Surrogate-model predictions

crystal, functional, remark, ideal work of separation [J/m²]
Ir(111)/ZnSiO3(110) interface, ML-r²SCAN+rVV10, this method failed a lab check: work of separation, 1.4
FeSn(0001)/MgF2(100) interface, ML-r²SCAN+rVV10, this method failed a lab check: work of separation, 0.4
FeBO3(10-11)/InSb(110) interface, ML-r²SCAN+rVV10, -, 0.6
LaRh2(100)/Ta3N5(110) interface, ML-r²SCAN+rVV10, this method failed a lab check: work of separation, 2.6
HoAs(100)/ZnSe(100) interface, ML-r²SCAN+rVV10, this method failed a lab check: work of separation, 1
ZrAl3(001)/MoSe2(0001) interface, ML-r²SCAN+rVV10, this method failed a lab check: work of separation, 0.6
Fm-3m Co2MnSi(110) on P63/mmc Hf(0001), ML-r²SCAN+rVV10, -, 4.4
TaN(10-11) [P-6m2]/AuSn(10-10) interface, ML-r²SCAN+rVV10, -, 2.9
Ir(110)/CoS2(100) interface, ML-r²SCAN+rVV10, -, 2.7
RbCl(100)/trigonal La2O3(0001) interface, ML-r²SCAN+rVV10, -, 0.4
Ag3Sn(100)/Mo2GaC(0001) interface, ML-r²SCAN+rVV10, -, 3.6
PdAs2(110)/Cs(110) interface, ML-r²SCAN+rVV10, -, 1.1
NbIr3(110)/In(001) interface, ML-r²SCAN+rVV10, -, 3.7
ZnSnSb2(110)/CrSi2(10-10) interface, ML-r²SCAN+rVV10, -, 2
Sn(100)/Ta3AlC2(0001) interface, ML-r²SCAN+rVV10, -, 3.1
Fm-3m Fe3Al(100) on Fm-3m LaH2(110), ML-r²SCAN+rVV10, -, 1.8
Ti2GaN(10-10)/Zr3Al3C5(0001) interface, ML-r²SCAN+rVV10, -, 1.6
TaO2(110)/Mg(10-10) interface, ML-r²SCAN+rVV10, -, 1.4
ZrAl3(001)/tetragonal GeO2(100) interface, ML-r²SCAN+rVV10, this method failed a lab check: work of separation, 2.8
SrNb4O6(001)/Ag2O(100) interface, ML-r²SCAN+rVV10, this method failed a lab check: work of separation, 2.1
BaS3(001)/K2PdCl4(001) interface, ML-r²SCAN+rVV10, -, 0.2
Sr(001) on SnO2(100) (rutile structure), ML-r²SCAN+rVV10, this method failed a lab check: a work of adhesion's change between two substrates, 2.3
NaF(100)/SrIn2O4(001) interface, ML-r²SCAN+rVV10, -, 0.8
TiSi(110)/Sc4C3(100) interface, ML-r²SCAN+rVV10, this method failed a lab check: work of separation, 2.4
TiW(111) [bcc (111)]/CaGa4O7(20-1) interface, ML-r²SCAN+rVV10, this method failed a lab check: work of separation, 3.8
ZnTe(100)/TaRuSb(110) interface, ML-r²SCAN+rVV10, -, 1.3
Ta(110)–SnO2(110) interface, ML-r²SCAN+rVV10, this method failed a lab check: a work of adhesion's change between two substrates, 3.3
Ta(110) on MgB2(10−11) (aluminium diboride structure), ML-r²SCAN+rVV10, "this method has passed no lab check, and failed one on pairs that react", 4.1
LaBi(100)/PrOCl(001) interface, ML-r²SCAN+rVV10, this method failed a lab check: work of separation, 0.3
V6Si5(110)/TaGe2(0001) interface, ML-r²SCAN+rVV10, -, 3.5
Pd7Se2(001)/TaS2(0001) interface, ML-r²SCAN+rVV10, -, 1.3
P-6m2 WN(10-10) on C2/m Nb6C5(11-1), ML-r²SCAN+rVV10, -, 2.7